ML-r²SCAN+rVV10 with HSE06 band edges gives a fluorine atom occupying a tellurium lattice site in defect chalcopyrite zinc aluminum telluride (defect formation energy minimized over growth conditions) (remark: further charges may be stable) a defect formation enthalpy with the Fermi energy at midgap of 2.05 eV. ML-hybrid DFT (HSE06) predicts that YBiTe3 [Cmcm, No. 63] has a predicted VBM–CBM gap of 1.02 eV. ML-DFT (r2SCAN) gives the (001) Sn2Pd2La surface [I4/mmm, No. 139] a work function φ of 2.73 eV. ML-r²SCAN with HSE06 band edges gives Y3Si5 in contact with ZnO(000-1) (remark: this method failed a lab check) an n-SBH of -0.21 eV. ML-hybrid DFT (HSE06) predicts that CaSrBaH2S2 [I4mm, No. 107] has a predicted VBM–CBM gap of 3.50 eV. ML-DFT (r2SCAN) predicts that Al2Cu4Zr3 [C2/m, No. 12] has a K_0 of 128 GPa. ML-r²SCAN with HSE06 band edges predicts that interstitial H in Lu2SiO5 [C2/c] (in the growth that favours it most) (remark: further charges may be stable) has a defect formation enthalpy with the Fermi energy at midgap of 1.03 eV. ML-DFT (r2SCAN) gives Y4Sb2S [C2/m] a Drude plasma energy ħΩ_p of 2.28 eV. ML-r²SCAN+rVV10 with HSE06 band edges predicts that monoclinic ZrMo2O8(001) covered by cubic Au(110), coincidence cell 2 (remark: this method failed a lab check) has an n-SBH of 0.41 eV. ML-r²SCAN with hybrid band edges predicts that amorphous Si0.8B0.2O1.38N0.35 on monolayer WS2 (remark: a learned potential made the glass; this method failed a lab check) has a conduction-band edge of Si0.8B0.2O1.38N0.35 above that of WS2 of 2.64 eV. ML-r²SCAN+rVV10 gives a cubic ZrRu(110)/tetragonal BiOI(001) junction, coincidence cell 2 (remark: this method failed a lab check) an interface separation energy of 0.87 J/m². ML-r²SCAN with HSE06 band edges predicts that antisite scandium on the mercury sublattice in ScHgIO6 [P-31c, No. 163] (defect formation energy minimized over growth conditions) (remark: further charges may be stable) has a defect formation enthalpy with the Fermi energy at midgap of 0.08 eV.